Machine-learning estimates for materials that may not exist

crystal, symmetry, system, functional, remark, result
copper containing dissolved gallium at 450 kelvin, -, -, ML-r²SCAN, -, grain boundary segregation free energy -0.23 eV
1L-BiOI supported on Sb(0001), -, -, ML-r2SCAN+rVV10, -, unrelaxed work of separation W_sep 0.23 J/m2
CdSn4(PO4)6, R-3, -, ML-r²SCAN, without LO-TO splitting, maximum zone-center phonon frequency (no LO-TO splitting) 1243 cm⁻¹
BaO(110) (rock salt structure)/Ag(001) interface, -, -, ML-r2SCAN+rVV10, this method failed a lab check, ideal work of separation (W_sep) 0.86 J/m2
triclinic intermetallic Ni7RhPt2, "P-1, triclinic", -, ML-r²SCAN, -, plasma energy ħω_p 4.95 eV
C6H4KNO3, P21/c, -, ML-HSE, -, estimated band-gap energy 3.43 eV
glassy (In2O3)0.263(TeO2)0.496(Al2O3)0.241, -, -, ML-r2SCAN+rVV10, a learned potential made the glass, formation energy per atom -2.04 eV per atom
tetragonal ZnNdPO, "P4/nmm, tetragonal", "(102) surface, from the bulk band edges", ML-HSE, 4f levels left out, ionization potential 4.36 eV
non-crystalline Al60Co13Si7B20, -, -, ML-r²SCAN, a learned potential made the glass, mass density 3.77 g/cm^3
rhombohedral Sr3Sc4O9 (strontium scandium oxide), "R-3m, rhombohedral", -, ML-r²SCAN, -, estimated band-gap energy 3.88 eV
monoclinic Cu2SiSe3, "Cc, monoclinic", Ni_Cu, ML-r2SCAN with HSE06 band edges, further charges may be stable, (0/-) acceptor level above the valence band 1.27 eV
amorphous Hf55Ti27Sc18 oxide, -, -, ML-r²SCAN, a learned potential made the glass, dielectric constant κ (static) 21.7